ML-r2SCAN gives hexagonal Cu1 Ni1 Sr1 (P-6m2) a predicted SOC-corrected band gap of 0.0 eV. ML-HSE06 predicts that tetragonal Hg1 Sr1 Te2 (I4/mcm) has a predicted SOC-corrected band gap of 0.7 eV. ML-r2SCAN+rVV10 predicts that monoclinic Ba1 K1 S4 Sb1 (P2₁/m) has a predicted SOC-corrected band gap of 2.3 eV. ML-HSE06 gives Ca8SiSn3Se13 (Pnma) a predicted SOC-corrected band gap of 1.8 eV. ML-HSE06 gives orthorhombic O5 Si2 Sr1 (Cmmm) a predicted SOC-corrected band gap of 6.0 eV. ML-HSE06 gives triclinic As8 O14 S1 Se1 (P-1) a predicted SOC-corrected band gap of 4.1 eV. ML-r2SCAN gives tetragonal Mn3 Ru12 Sn1 (P4/mmm) a predicted SOC-corrected band gap of 0.0 eV. ML-HSE06 predicts that rhombohedral Br1 Fr1 O3 (R3m) has a predicted SOC-corrected band gap of 5.5 eV. ML-HSE06 gives RbGaBiH (P3m1) a predicted SOC-corrected band gap of 0.2 eV. ML-r2SCAN+U gives rhombohedral Co3 O24 Os2 P6 Ti1 (R3) a predicted SOC-corrected band gap of 0.7 eV. ML-HSE06 gives trigonal Bi1 Cl6 Rb1 Sr1 (P-31c) a predicted SOC-corrected band gap of 4.2 eV. ML-r2SCANh gives triclinic Cu1 Ge12 P3 Si16 (P1) a predicted SOC-corrected band gap of 0.7 eV.